Approximate values: calculated results with some random noise added.

The table lists the approximate hybrid DFT (HSE06) metastable trap level Et − Ev (3+/2+) for the complex formed by N replacing O and Al replacing La (N_O–Al_La) in hexagonal lanthanum(III) oxide (P-3m1, #164) as about 1.15 eV.
Q: What is the approximate hybrid DFT (HSE06) binding energy (Fermi energy at mid-gap, > 0 is attractive) for Mg on Ga's site next to S on P's site in zinc-blende GaP (F-43m)? A: about 0.40 eV.
System: ML MoSe2 contacted by Td-MoTe2; functional: approximate r²SCAN+rVV10; work of adhesion W_adh for rigid separation: 0.47 J/m².
The approximate DFT (r2SCAN) trap level Et − Ev (1-/2-) for the complex formed by a substitutional Zn impurity and a substitutional B impurity (Zn_Si–B_Si) in diamond cubic elemental silicon (Fd-3m, #227) is 0.80 eV.
The entry for substitutional As on Si site 4 (4 Co and 1 Si neighbors) in the film of the amorphous Co0.50Si0.50/Si contact (sample 2) records the approximate r²SCAN (VASP, unrelaxed) segregation energy with respect to a bulk site as about 0.01 eV.
Modelling interstitial O diffusion in ordered zincblende In0.5Ga0.5As (net charge 0) with approximate DFT (r2SCAN), one finds that the three-dimensional diffusion barrier (upper limit) is 2.1 eV.
Turning to the complex formed by Y replacing Al and Mg replacing Al (Y_Al–Mg_Al) in alpha-aluminium oxide, the approximate hybrid DFT (HSE06) binding energy (Fermi energy at the valence band edge, > 0 is attractive) amounts to about 0.24 eV.
The approximate hybrid DFT (HSE06) functional places the trap depth Ec − Et (1-/3-) for the complex formed by F in an interstitial position and Ge replacing Zr (F_i–Ge_Zr) in monoclinic zirconium oxide (P21/c, #14) (remark: Ge_Zr–F_i can rearrange into a lower defect) at about 0.97 eV.
The value we adopt for the approximate hybrid DFT (HSE06) impurity segregation energy (interface minus bulk Al0.25Ga0.75As) of Be_Al or Be_Ga at the Al0.25Ga0.75As/GaAs(001) interface (1.56×10¹⁴ per cm²) is 0.01 eV.
Our approximate DFT (r2SCAN) estimate of the Em (3D) for interstitial Au diffusion in rhombohedral lithium metatantalate (triply positive) is 1.3 eV.
For migration of the In_Hf–V_Hf pair in polar orthorhombic hafnium dioxide (net charge -5) (remark: The guest and the vacancy have formal charges of one sign, so they may repel, and be kept together only by the definition; The r2SCAN search in 96 sites also met a path whose top is at only about 2.2 eV), the migration barrier in the (0 1 0) plane expected from approximate hybrid DFT (HSE06) is about 3.1 eV.
